Predictions of a model fitted to DFT for possibly hypothetical materials (not simulated directly):

[ML-r2SCAN] non-crystalline La2O3–PbO–TiO2–SiO2 (30.7 mol% La2O3, 34 mol% PbO, 27.5 mol% TiO2, 7.8 mol% SiO2) (remark: a learned potential made the glass): static dielectric constant ε0 = 22
[ML-r2SCAN] non-crystalline SiO2–La2O3–MgO (43.4 mol% SiO2, 20.5 mol% La2O3, 36.1 mol% MgO) (remark: a learned potential made the glass): static dielectric constant ε0 = 13
[ML-r2SCAN] non-crystalline Ta0.62Sr0.38O0.91N0.68 (remark: a learned potential made the glass): static dielectric constant ε0 = 17
[ML-r2SCAN] non-crystalline MgO–Al2O3 (74.2 mol% MgO, 25.8 mol% Al2O3) (remark: a learned potential made the glass): static dielectric constant ε0 = 9
[ML-r2SCAN] non-crystalline Si0.64Mg0.36O0.62N0.68 (remark: a learned potential made the glass): static dielectric constant ε0 = 9
[ML-r2SCAN] non-crystalline Al2O3–SiO2–ZrO2 (47.1 mol% Al2O3, 29.4 mol% SiO2, 23.5 mol% ZrO2) (remark: a learned potential made the glass): static dielectric constant ε0 = 9
[ML-r2SCAN] non-crystalline Si0.33Al0.29Hf0.19Zr0.19O1.62N0.16 (remark: a learned potential made the glass): static dielectric constant ε0 = 11
[ML-r2SCAN] non-crystalline ZrO2–BaO (51 mol% ZrO2, 49 mol% BaO) (remark: a learned potential made the glass): static dielectric constant ε0 = 18
[ML-r2SCAN] non-crystalline Nb2O5–La2O3–HfO2 (40.8 mol% Nb2O5, 25.8 mol% La2O3, 33.3 mol% HfO2) (remark: a learned potential made the glass): static dielectric constant ε0 = 22
[ML-r2SCAN] non-crystalline ZnO–Ga2O3 (81.7 mol% ZnO, 18.3 mol% Ga2O3) (remark: a learned potential made the glass): static dielectric constant ε0 = 12
[ML-r2SCAN] non-crystalline Zr0.84Al0.16O1.13N0.53 (remark: a learned potential made the glass): static dielectric constant ε0 = 25
[ML-r2SCAN] non-crystalline Hf0.59Te0.25Zr0.16O1.38N0.41 (remark: a learned potential made the glass): static dielectric constant ε0 = 22
[ML-r2SCAN] amorphous As50Ge17Te26Se7 (remark: a learned potential made the glass): static dielectric constant ε0 = 18
[ML-r2SCAN] non-crystalline MgO–TiO2–La2O3 (60.2 mol% MgO, 32.3 mol% TiO2, 7.5 mol% La2O3) (remark: a learned potential made the glass): static dielectric constant ε0 = 18
[ML-r2SCAN] amorphous Zn54Sb40Sn6 oxide (remark: a learned potential made the glass): static dielectric constant ε0 = 15
[ML-r2SCAN] non-crystalline GeO2–Al2O3–TiO2 (76.1 mol% GeO2, 13.6 mol% Al2O3, 10.2 mol% TiO2) (remark: a learned potential made the glass): static dielectric constant ε0 = 7.2
[ML-r2SCAN] amorphous Ge55Si36W9 oxide (remark: a learned potential made the glass): static dielectric constant ε0 = 5.2
[ML-r2SCAN] non-crystalline In23Ge9As11Se57 (at.%) (remark: a learned potential made the glass): static dielectric constant ε0 = 16
[ML-r2SCAN] non-crystalline As15Se25S60 (at.%) (remark: a learned potential made the glass): static dielectric constant ε0 = 6.5
[ML-r2SCAN] non-crystalline Ta2O5–P2O5–HfO2 (41 mol% Ta2O5, 23 mol% P2O5, 36.1 mol% HfO2) (remark: a learned potential made the glass): static dielectric constant ε0 = 12
[ML-r2SCAN] non-crystalline WO3–SiO2 (77 mol% WO3, 23 mol% SiO2) (remark: a learned potential made the glass): static dielectric constant ε0 = 9
[ML-r2SCAN] amorphous Si74Co19P7 oxide (remark: a learned potential made the glass): static dielectric constant ε0 = 4.5
[ML-r2SCAN] amorphous Si78Al22 oxynitride with 58% N (remark: a learned potential made the glass): static dielectric constant ε0 = 7.5
[ML-r2SCAN] non-crystalline HfO2–ZnO–SiO2 (61 mol% HfO2, 31 mol% ZnO, 8 mol% SiO2) (remark: a learned potential made the glass): static dielectric constant ε0 = 17